Estimates for ideal, clean interfaces

formula  theory  remark  result
trigonal Li2CeP2(0001) deposited on cubic LiAlGe(110)  surrogate r2SCAN+rVV10  -  work of separation per unit area 0.62 J/m2
Fd-3m YIr2(111) on C2/m NbAs2(001)  surrogate r2SCAN+rVV10  -  work of separation per unit area 3.54 J/m2
P6/mmm TaB2(10-11) on P42/ncm AuBr(001)  surrogate r2SCAN+rVV10  this method failed a lab check: work of separation  work of separation per unit area 0.44 J/m2
cubic CuI(100) deposited on orthorhombic Sr2Nb2O7(010)  surrogate r2SCAN+rVV10  -  work of separation per unit area 0.42 J/m2
hexagonal TaB2(10-11) deposited on orthorhombic CsS(011)  surrogate r2SCAN+rVV10  this method failed a lab check: work of separation  work of separation per unit area 0.39 J/m2
monoclinic Nb6C5(110) deposited on cubic Rh(100)  surrogate r2SCAN+rVV10  -  work of separation per unit area 4.36 J/m2
Cr(110) on C(111) (diamond structure)  surrogate r2SCAN+rVV10  this method failed its lab check  interface separation energy 2.8 J/m2
cubic ZnTe(111)B deposited on cubic InP(111)B  surrogate r2SCAN+rVV10  -  work of separation per unit area 0.84 J/m2
monoclinic ZrTe3(10-1) deposited on tetragonal Pt3Ge(112)  surrogate r2SCAN+rVV10  -  work of separation per unit area 1.77 J/m2
Pbam Bi2Al4O9(001) on P4/nmm ThOS(001)  surrogate r2SCAN+rVV10  -  work of separation per unit area 0.48 J/m2
cubic HoTl(110) deposited on cubic TmAu(110)  surrogate r2SCAN+rVV10  -  work of separation per unit area 1.94 J/m2
P63/mmc AuSn(0001) on Pnma SrZnO2(001)  surrogate r2SCAN+rVV10  this method failed a lab check: work of separation  work of separation per unit area 1.12 J/m2
P4/mbm Mo3B2(110) on P-6m2 TaN(10-11)  surrogate r2SCAN+rVV10  -  work of separation per unit area 4.54 J/m2
Im-3m K(111) on I4/mcm Cr5B3(112)  surrogate r2SCAN+rVV10  -  work of separation per unit area 1.53 J/m2
rhombohedral Ni3S2(10-11) deposited on cubic LiBr(110)  surrogate r2SCAN+rVV10  this method failed a lab check: work of separation  work of separation per unit area 0.31 J/m2
Pm-3m TaIr3(110) on I-42d CuAlSe2(110)  surrogate r2SCAN+rVV10  this method failed a lab check: work of separation  work of separation per unit area 2.67 J/m2
cubic Ge(110) deposited on cubic BaZrO3(100)  surrogate r2SCAN+rVV10  -  work of separation per unit area 0.73 J/m2
P-3m1 ZrTe2(0001) on I41md NbAs(001)  surrogate r2SCAN+rVV10  -  work of separation per unit area 2.02 J/m2
P42/mnm IrO2(100) on Fd-3m ZnRh2O4(110)  surrogate r2SCAN+rVV10  this method failed a lab check: work of separation  work of separation per unit area 2.62 J/m2
cubic Cu(111) deposited on tetragonal BaTe3(100)  surrogate r2SCAN+rVV10  this method failed a lab check: work of separation  work of separation per unit area 1.34 J/m2
tetragonal Sn(101) deposited on hexagonal Ru2B3(10-12)  surrogate r2SCAN+rVV10  -  work of separation per unit area 2.62 J/m2
hexagonal Mg(10-10) deposited on orthorhombic ZnGeN2(100)  surrogate r2SCAN+rVV10  this method failed a lab check: work of separation  work of separation per unit area 2.33 J/m2
cubic V3Ge(100) deposited on cubic CeO2(111)  surrogate r2SCAN+rVV10  this method failed a lab check: work of separation  work of separation per unit area 2.44 J/m2
orthorhombic NiSi(001) deposited on hexagonal Pm(0001)  surrogate r2SCAN+rVV10  -  work of separation per unit area 3.41 J/m2
hexagonal PdTe(0001) deposited on monoclinic MoO2(10-1)  surrogate r2SCAN+rVV10  -  work of separation per unit area 0.83 J/m2
cubic ScPt3(100) deposited on hexagonal BaAgP(10-10)  surrogate r2SCAN+rVV10  this method failed a lab check: work of separation  work of separation per unit area 2.25 J/m2
tetragonal Sn(100) deposited on monoclinic CoGe(001)  surrogate r2SCAN+rVV10  -  work of separation per unit area 2.61 J/m2
orthorhombic Sr2Ta2O7(010) deposited on cubic KZnF3(100)  surrogate r2SCAN+rVV10  -  work of separation per unit area 1.03 J/m2
cubic Au(111) deposited on orthorhombic TaIrTe4(001)  surrogate r2SCAN+rVV10  -  work of separation per unit area 0.76 J/m2
tetragonal ZrSiSe(001) deposited on orthorhombic Ni2Si(001)  surrogate r2SCAN+rVV10  -  work of separation per unit area 1.19 J/m2
hexagonal VB2(10-12) deposited on triclinic Nb2Se9(001)  surrogate r2SCAN+rVV10  this method failed a lab check: work of separation  work of separation per unit area 2.09 J/m2
Ca(111) on top of SrVO3(110)  surrogate r2SCAN+rVV10  this method has passed no lab check, and failed one on pairs that react  interface separation energy 1.94 J/m2